A fitted model's guesses for known or invented materials (not simulated directly).

## NiWSe<sub>4</sub> in #72
ML-DFT-r2SCAN results
r2SCAN-calculated ε<sub>inf</sub>: 10

## H<sub>14</sub>C<sub>15</sub>S<sub>2</sub>N<sub>4</sub> in #9
ML-DFT-r2SCAN results
r2SCAN-calculated ε<sub>inf</sub>: 3.1

## BGaAl<sub>2</sub>Sb<sub>4</sub> in #111
ML-DFT-r2SCAN results
r2SCAN-calculated ε<sub>inf</sub>: 13

## La<sub>15</sub>Fe<sub>3</sub>WO<sub>30</sub> in #1
ML-HSE06, on the structure from r²SCANh results
high-frequency dielectric constant (HSE06): 4.1

## Pt<sub>2</sub>TiO<sub>6</sub> in #1
ML-DFT-HSE06 results
high-frequency dielectric constant: 7.1

## Tl2GeO3 in P-1
ML-DFT-r2SCAN results
r2SCAN-calculated ε<sub>inf</sub>: 4.9

## CaMnZnSbF<sub>3</sub> in #11
ML-r²SCAN and HSE06 results
high-frequency dielectric constant: 6.1

## Cu8Sn3P6O26 in Pna21
ML-DFT-HSE06 results
high-frequency dielectric constant: 3.5